Surrogate-model predictions

* monoclinic TaSe₃ (001)/pyrite-type PtAs₂ (110): ML-predicted r²SCAN+rVV10 (remark: this method failed a lab check: work of separation) work of separation 0.7 J/m²
* hexagonal Ti₂AlC (0001)/tetragonal ZnGa₂Se₄ (001): ML-predicted r²SCAN+rVV10 (remark: this method failed a lab check: work of separation) work of separation 3.5 J/m²
* tetragonal Ti₂N (210)/tetragonal TiAlN₂ (001) [rock salt (100)]: ML-predicted r²SCAN+rVV10 work of separation 3.4 J/m²
* rhombohedral Ni₃Se₂ (011̄2)/orthorhombic Zn₂SnO₄ (001) [spinel (100)]: ML-predicted r²SCAN+rVV10 (remark: this method failed a lab check: work of separation) work of separation 0.7 J/m²
* Fm-3m VN(100) on P6/mmm YB2(10-10): ML-predicted r²SCAN+rVV10 work of separation 3.1 J/m²
* orthorhombic Y₃TaO₇ (010)/orthorhombic Bi₂SiO₅ (100): ML-predicted r²SCAN+rVV10 work of separation 1.5 J/m²
* orthorhombic Pd₇Se₄ (010)/K2NiF4-type Ba₂ZrS₄ (001): ML-predicted r²SCAN+rVV10 (remark: this method failed a lab check: work of separation) work of separation 1 J/m²
* Pm-3m SrHg(110) on R-3m HgIn(10-14): ML-predicted r²SCAN+rVV10 work of separation 1.4 J/m²